Estimates for ideal, clean interfaces

[surrogate r²SCAN+rVV10] NdSF(001)/NaCl(100) stack: work of separation = 0.6 J/m²
[surrogate r²SCAN+rVV10] Ir3Si4(100)/Ta(110) stack: work of separation = 4.3 J/m²
[surrogate r²SCAN+rVV10] Cs(111)/YAg(111) stack: work of separation = 0.8 J/m²
[surrogate r²SCAN+rVV10] Au(110)/Sn(100) stack: work of separation = 1.8 J/m²